We used a machine-learned model to estimate what the named method would give for every value below; these are not calculations or measurements. Some random noise has been added.

The value we adopt for the ML-r2SCAN relaxed separation energy per unit area of TiSi(110) (FeB structure) coated with Au(001), with H at 0.31 monolayer coverage at the boundary (remark: not checked against measurements) is about 2.0 J/m2.
The predicted relaxed separation work for Ru(0001)/rock salt-type LiF(001) with 3.5 B atoms per square nanometre between film and substrate (remark: not checked against measurements), using ML-r2SCAN, is about 0.3 J/m2.
Note that the ML-r2SCAN work of separation (relaxed, with the impurity staying on whichever surface gives the lower energy) for NbO(110) (niobium monoxide structure) coated with Bi(0001), with 6.0 atoms of O per square nanometre at the boundary (remark: not checked against measurements) is 0.3 J/m².
Turning to a cluster of two Ga and two Sn substituted next to a vacancy in Ge, the ML-HSE06 overall cluster binding energy (all species neutral, positive when more stable than the fully separated parts) amounts to 2.27 eV.
Using ML-HSE06, we find that the binding energy (separated minus paired, all defects neutral) for the Bi-on-W substitution and the Fe_W substitutional defect side by side in bulk 2H-WSe2 is 0.4 eV.
Our ML-HSE06 estimate of the neutral-pair binding energy for the W_i defect with the Si-on-O substitution as its nearest neighbour in α-Al2O3 is 5.4 eV.
The ML-r2SCAN+rVV10 number for the interfacial work of separation (both surfaces relaxed, impurity retained by the one that binds it more strongly) of Pt(111) bonded to MgO(110) (rock salt structure) with 4.6e14 atoms/cm² of Mn in between (remark: this method failed a lab check: a work of adhesion's change between two substrates) is 2.68 J/m2.
With exchange and correlation described by ML-HSE06, the total binding energy (neutral cluster relative to all its separate neutral parts, positive if bound) for the ZnIn3V cluster in Si is about 6.9 eV.
If you need the binding energy (cost of moving the two defects far apart, all species neutral) for one Zr atom in an interstitial position immediately neighbouring Pt at a site normally held by Zr in Hf0.5Zr0.5O2 in hafnia's polar orthorhombic form, with Hf and Zr in alternate (001) planes, ML-HSE06 gives 7.4 eV.
Property: interface segregation energy (referenced to the dopant inside the semiconductor, negative if the best interface site attracts it); system: an interface between LaPd3 and Si(001) containing the Zn_Si substitutional defect (remark: an idealized interface); ML-r2SCAN value: -2.2 eV.
